According to ML-HSE06, AgGeO₄ (P2₁/c) has a predicted energy band gap of 1.46 eV.

According to ML-r²SCAN, Si and B on each other's sites in Fe12SiB5 (P212121) (charge: 0) has an antisite pair formation energy (nearby sites) of 0.78 eV.